According to ML-HSE06 with spin–orbit coupling, In<sub>0.875</sub>Ga<sub>0.125</sub>P/In<sub>0.3125</sub>Ga<sub>0.6875</sub>As<sub>0.6875</sub>P<sub>0.3125</sub> on a (001) GaAs substrate (remark: this method failed a lab check) has a ΔE<sub>c</sub> (In<sub>0.3125</sub>Ga<sub>0.6875</sub>As<sub>0.6875</sub>P<sub>0.3125</sub> relative to In<sub>0.875</sub>Ga<sub>0.125</sub>P) of 0.0 eV. At the ML-HSE06 with spin–orbit coupling level, Zn<sub>0.375</sub>Cd<sub>0.625</sub>S<sub>0.6875</sub>Te<sub>0.3125</sub>/Al<sub>0.375</sub>Ga<sub>0.625</sub>As<sub>0.5625</sub>Sb<sub>0.4375</sub> on a (001) InAs substrate (remark: this method failed a lab check) shows a ΔE<sub>c</sub> (Al<sub>0.375</sub>Ga<sub>0.625</sub>As<sub>0.5625</sub>Sb<sub>0.4375</sub> relative to Zn<sub>0.375</sub>Cd<sub>0.625</sub>S<sub>0.6875</sub>Te<sub>0.3125</sub>) of 0.3 eV. At the ML-HSE06 with spin–orbit coupling level, InAs<sub>0.375</sub>P<sub>0.625</sub>/Al<sub>0.4375</sub>Ga<sub>0.5625</sub>Sb on a (001) InAs substrate (remark: this method failed a lab check) shows a ΔE<sub>c</sub> (Al<sub>0.4375</sub>Ga<sub>0.5625</sub>Sb relative to InAs<sub>0.375</sub>P<sub>0.625</sub>) of 1.0 eV. At the ML-HSE06 with spin–orbit coupling level, Al0.75Ga0.25As0.0625Sb0.9375/AlAs0.5625Sb0.4375 on InAs(110) (remark: this method failed a lab check) shows a ΔE<sub>c</sub> (AlAs<sub>0.5625</sub>Sb<sub>0.4375</sub> relative to Al<sub>0.75</sub>Ga<sub>0.25</sub>As<sub>0.0625</sub>Sb<sub>0.9375</sub>) of -0.3 eV. At the ML-HSE06 with spin–orbit coupling level, In<sub>0.3125</sub>Ga<sub>0.6875</sub>As/In<sub>0.125</sub>Al<sub>0.875</sub>As<sub>0.6875</sub>P<sub>0.3125</sub> on a (001) AlAs<sub>0.6875</sub>Sb<sub>0.3125</sub> substrate (remark: this method failed a lab check) shows a ΔE<sub>c</sub> (In<sub>0.125</sub>Al<sub>0.875</sub>As<sub>0.6875</sub>P<sub>0.3125</sub> relative to In<sub>0.3125</sub>Ga<sub>0.6875</sub>As) of 0.5 eV. At the ML-HSE06 with spin–orbit coupling level, Hg0.0625Mg0.9375S/ZnSe on GaAs(001) (remark: this method failed a lab check) shows a ΔE<sub>c</sub> (ZnSe relative to Hg<sub>0.0625</sub>Mg<sub>0.9375</sub>S) of -0.1 eV. At the ML-HSE06 with spin–orbit coupling level, InSb/In<sub>0.75</sub>Ga<sub>0.25</sub>Sb on a (001) In<sub>0.875</sub>Al<sub>0.125</sub>Sb substrate (remark: this method failed a lab check) shows a ΔE<sub>c</sub> (In<sub>0.75</sub>Ga<sub>0.25</sub>Sb relative to InSb) of -0.1 eV. At the ML-HSE06 with spin–orbit coupling level, Mg<sub>0.125</sub>Zn<sub>0.875</sub>O/AlSb on a (0001) ZnO substrate (remark: this method failed a lab check) shows a ΔE<sub>c</sub> (AlSb relative to Mg<sub>0.125</sub>Zn<sub>0.875</sub>O) of 0.3 eV. According to ML-HSE06 with spin–orbit coupling, Al0.9375Ga0.0625As0.5625P0.4375/Si0.46875Ge0.53125 on Si(001) (remark: this method failed a lab check) has a ΔE<sub>c</sub> (Si<sub>0.46875</sub>Ge<sub>0.53125</sub> relative to Al<sub>0.9375</sub>Ga<sub>0.0625</sub>As<sub>0.5625</sub>P<sub>0.4375</sub>) of 0.1 eV. At the ML-HSE06 with spin–orbit coupling level, GaAs<sub>0.3125</sub>Sb<sub>0.6875</sub>/AlAs<sub>0.5625</sub>P<sub>0.4375</sub> on a (001) GaSb substrate (remark: this method failed a lab check) shows a ΔE<sub>c</sub> (AlAs<sub>0.5625</sub>P<sub>0.4375</sub> relative to GaAs<sub>0.3125</sub>Sb<sub>0.6875</sub>) of 0.0 eV. According to ML-HSE06 with spin–orbit coupling, ZnSe<sub>0.3125</sub>Te<sub>0.6875</sub>/GaP<sub>0.25</sub>Sb<sub>0.75</sub> on a (001) InP substrate (remark: this method failed a lab check) has a ΔE<sub>c</sub> (GaP<sub>0.25</sub>Sb<sub>0.75</sub> relative to ZnSe<sub>0.3125</sub>Te<sub>0.6875</sub>) of -0.3 eV. According to ML-HSE06 with spin–orbit coupling, In0.375Al0.625As0.75P0.25/In0.375Ga0.625As0.6875Sb0.3125 on InAs(001) (remark: this method failed a lab check) has a ΔE<sub>c</sub> (In<sub>0.375</sub>Ga<sub>0.625</sub>As<sub>0.6875</sub>Sb<sub>0.3125</sub> relative to In<sub>0.375</sub>Al<sub>0.625</sub>As<sub>0.75</sub>P<sub>0.25</sub>) of -0.6 eV.